- Na3AgBeTeO6 in C2: ML-DFT-HSE06 estimated band gap 2.7 eV
- single-layer phosphorene in contact with Co(0001): ML-r2SCAN+rVV10 unrelaxed work of separation 3.3 J/m²
- BeSe(110)/NdB6(111): ML-r2SCAN+rVV10 (remark: this method failed a lab check) work of separation 0.7 J/m²
- Ca3Mg3Al4Ir4 in P4mm: ML-DFT-r2SCAN plasma frequency 3.5 eV
- amorphous Lu2O3–ZrO2–SnO2–Ga2O3 (31.2 mol% Lu2O3, 31.2 mol% ZrO2, 27 mol% SnO2, 10.6 mol% Ga2O3): ML-r2SCAN+rVV10 (remark: a learned potential made the glass) density 7.4 g/cm³
- CoN4TaZn3 in Pm: ML-DFT-r2SCAN bulk modulus 142 GPa
- Mg2SeTe in C2: ML-r2SCAN+rVV10 (remark: without LO-TO splitting) highest zone-center phonon 297 cm⁻¹
- (001) F6NOSc surface in P-1: ML-DFT-r2SCAN surface energy 0.2 J/m²
- Bi2Ni4Y in I4/mcm: ML-DFT-r2SCAN bulk modulus 99 GPa
- Si3SnZr2 in Cmcm: ML-DFT-r2SCAN formation energy -0.5 eV per atom
- Cl16H14O20Sn21 in R32: ML-DFT-HSE06 estimated band gap 4.0 eV
- Cl4LaSc3Se3Te in Pmmn: ML-r2SCAN+rVV10 hole mass 0.6 m_e
- In0.125Al0.875As0.0625P0.9375/In0.1875Al0.8125P, coherently strained to (001)-oriented GaAs: ML-HSE06 with spin–orbit coupling (remark: this method failed a lab check) hole barrier from the first layer into the second 0.0 eV
- AgRb2Sb in Cmcm: ML-r2SCAN and r2SCAN+rVV10 electronic permittivity 6.2
- SrZr0.5Ti0.5O3/LaScO3, coherently strained to (001)-oriented NdScO3: an ML model of a dielectric-dependent hybrid with spin–orbit coupling (remark: this method failed a lab check) electron barrier from the first layer into the second 1.8 eV
- CaGd2O4 in C2/m, neutral O monovacancy (V_O), O-rich conditions: ML-DFT-r2SCAN formation energy 6.6 eV
- TaVW2 in Fm-3m, (100) surface: ML-DFT-r2SCAN work function 3.9 eV
- interface between Zn(0001) and bismite-structured Bi2O3(010): ML-r2SCAN+rVV10 with HSE06 band edges electron barrier 1.1 eV
- Ge/In0.5625Al0.4375As0.625P0.375, coherently strained to (001)-oriented Si: ML-HSE06 with spin–orbit coupling (remark: this method failed a lab check) electron barrier from the first layer into the second -0.1 eV
- PtTe–β-Ga2O3(100) interface: ML-DFT-r2SCAN interface energy 1.1 J/m²
- ScCl3·6H2O in P2_1/c, neutral O monovacancy (V_O), O-rich conditions: ML-DFT-r2SCAN formation energy 3.6 eV
- BaLiSb in P2_12_12_1: ML-DFT-r2SCAN hole mass 0.5 m_e
- C10H6N2O4 in C2/c, temp. 300 K: ML-DFT-r2SCAN isotopically pure lattice thermal conductivity 2.1 W/(m K)
- B7IMn3O13 in R3c: ML-r2SCAN+U (remark: without LO-TO splitting) highest zone-center phonon 1315 cm⁻¹
- KLi2Mg2NaSe8Si2 in P-4, temperature: 300: ML-r2SCAN+rVV10 mean lattice thermal conductivity with one isotope of each element at 300 K by the Boltzmann equation in r2SCAN 0.8 W/(m K)
- Li6MgH8 in Fm-3m: ML-DFT-r2SCAN estimated band gap 4.1 eV
- amorphous GeO2–ZrO2–Y2O3–B2O3 (46.9 mol% GeO2, 38.9 mol% ZrO2, 9.7 mol% Y2O3, 4.6 mol% B2O3): ML-r2SCAN+rVV10 (remark: a learned potential made the glass) formation energy -2.8 eV/atom
- KNbO3/Sr0.5Pb0.5HfO3 on SrSnO3(001): an ML model of a dielectric-dependent hybrid with spin–orbit coupling (remark: this method failed a lab check) hole barrier from the first layer into the second -0.7 eV
- Ir5Ta in Cmmm: ML-r2SCAN+rVV10 bulk modulus 361 GPa
- C12Hf24O15Zr4 in Imm2: ML-DFT-PBEsol bulk modulus 223 GPa
- interface between CuAu(101) and orthorhombic perovskite-structured YAlO3(001): ML-r2SCAN+rVV10 with HSE06 band edges electron barrier 3.8 eV
- CuGe2PdSr in I-4m2: ML-DFT-r2SCAN bulk modulus 83 GPa